Rough figures, taken from calculations and perturbed at random

approximate r2SCAN predicts that Zr migration by the interstitial mechanism in SiO2 (P3221) (α-quartz, charge +2, unpaired electrons: 2) has a long-range migration barrier (along [0 0 1]) of 0.09 eV. approximate r2SCAN gives Pt(Al) diffusing via V(Al) in fcc Al a rate-limiting migration barrier (in all three dimensions) of 1.89 eV.